Compound	Symmetry	Theory	Result
ScPd2Ir3	P4/mmm	ML-r²SCAN	cohesive energy including spin-orbit coupling 5.63 eV/atom
CsNiCuP2	I-4m2	ML-r²SCAN	E_coh 3.60 eV/atom
Cu2FeGaO6	P1	ML-HSE06	αe 16.4 Å³ per formula unit
LaCaIr3B	P6/mmm	ML-r²SCAN	smallest principal Drude plasma energy ħω_p 3.29 eV